Cd3Ru2O9 (space group P1)
functional: ML-HSE06
estimated band gap: 1.59 eV

La₆Sb₆As₇N₃ (space group R3m, #160)
functional: ML-HSE06
estimated band gap: 0.00 eV

Tl₃GeSb₃Se₂S₃ (space group P2₁/m, #11)
functional: ML-HSE06
estimated band gap: 0.93 eV

CaNiO₂ (calcium nickel oxide) (space group Cmcm, #63)
functional: ML-HSE06
estimated band gap: 2.95 eV

Ba3La3ScTe8 (space group R-3m)
functional: ML-HSE06
estimated band gap: 0.00 eV

Na4Au2AsP (space group Amm2)
functional: ML-HSE06
estimated band gap: 0.84 eV

V₂P₂SO (space group P1̄, #2)
functional: ML-HSE06
estimated band gap: 0.04 eV

Cs₂Ac₂Ti₃O₁₀ (cesium actinium titanium oxide) (space group I4/mmm, #139)
functional: ML-HSE06
estimated band gap: 3.44 eV

Sr2GaBi4 (space group I4/mmm)
functional: ML-HSE06
estimated band gap: 0.00 eV

Al₂SiTe (space group C2/m, #12)
functional: ML-HSE06
estimated band gap: 0.87 eV

CrGeTe₂SI (space group P4₁2₁2, #92)
functional: ML-HSE06
estimated band gap: 1.07 eV

YZr₂Cu₆ intermetallic (space group P6/mmm, #191)
functional: ML-HSE06
estimated band gap: 0.00 eV

Be₂VP₃ (beryllium vanadium phosphide) (space group Cmc2₁, #36)
functional: ML-HSEsol
estimated band gap: 0.73 eV

Zn3Co2Te3O12 (space group P1)
functional: ML-HSE06
estimated band gap: 3.54 eV

Ba₄Si₂Te₅Se₃ (space group P1, #1)
functional: ML-DD-r2SCANH with spin-orbit coupling
estimated band gap: 2.48 eV

Ba₂Cu₂ThS₅ (barium copper thorium sulfide) (space group C2/m, #12)
functional: ML-HSE06
estimated band gap: 1.70 eV

Fe₂Ni₂Ir₃ intermetallic (space group C2/m, #12)
functional: ML-HSE06
estimated band gap: 0.00 eV

Ni₃IrSe₈ (nickel iridium selenide) (space group C2/m, #12)
functional: ML-HSE06
estimated band gap: 0.00 eV

ordered Ba₀.₅Ca₀.₅O (space group P2/m, #10)
functional: ML-HSE06 with spin-orbit coupling
estimated band gap: 3.87 eV

SnMgHg₂Cs₂Sb₄ (space group C222, #21)
functional: ML-GW (G0W0 from r2SCAN)
estimated band gap: 0.64 eV

RhBa₆Po₂O₃ (space group C2/m, #12)
functional: ML-HSE06
estimated band gap: 0.79 eV

La4In4O11 (space group P1)
functional: ML-HSE06
estimated band gap: 2.21 eV

Cs2MnH4F2 (space group I4/mmm)
functional: ML-HSE06
estimated band gap: 4.44 eV

Ca₂MgAs₂ (calcium magnesium arsenide) (space group Cmc2₁, #36)
functional: ML-HSE06
estimated band gap: 1.89 eV

Pt6Se5 (space group C2/m)
functional: ML-HSE06
estimated band gap: 0.00 eV

ThHf₂N₄ (thorium hafnium nitride) (space group Cmcm, #63)
functional: ML-HSE06 with spin-orbit coupling
estimated band gap: 0.55 eV

C₃₀H₄₄S₄ (space group P1̄, #2)
functional: ML-GW (G0W0 from r2SCAN)
estimated band gap: 4.87 eV

CsCaPO4 (space group I-4)
functional: ML-HSE06
estimated band gap: 6.35 eV

B₂O₃NH₃ (space group R3, #146)
functional: ML-HSE06
estimated band gap: 7.14 eV

AgCd₂AlHo₂TeS₆ (space group P1̄, #2)
functional: ML-DD-RSH-CAM with spin-orbit coupling
remark: 4f levels left out
estimated band gap: 2.66 eV

K₃YBi₂Se₆ (potassium yttrium bismuth selenide) (space group Pmmm, #47)
functional: ML-HSE06
estimated band gap: 2.19 eV

Cd₁₅SnTe₁₆ (cadmium tin telluride) (space group Cmmm, #65)
functional: ML-HSE06
estimated band gap: 0.72 eV